Estimated by a model fitted to DFT

ML-estimated r²SCAN+rVV10 gives P6/mmm ZrB2(0001) on Fm-3m PbF2(111) (remark: this method failed a lab check: work of separation) a W_sep of 2.3 J/m^2. ML-estimated r²SCAN+rVV10 predicts that Im-3m Ta(110) on Pnma PdGe(111) has a W_sep of 4.1 J/m^2. ML-estimated r²SCAN+rVV10 predicts that SiO₂ (001) [P4₁2₁2] covered by Ti₂AlC (0001) (remark: this method failed a lab check: work of separation) has a W_sep of 3 J/m^2. ML-estimated r²SCAN+rVV10 predicts that Im-3m Mo(110) on Im-3m W(100) has a W_sep of 6 J/m^2.